Rough figures, taken from calculations and perturbed at random

Formula & Symmetry & Case & Method & E_mig for 3D diffusion [eV] \\
\hline
Al2O3 & R-3c & H migration by the interstitial mechanism, corundum, charge +1 & approximate HSE06 hybrid DFT & 1.07 \\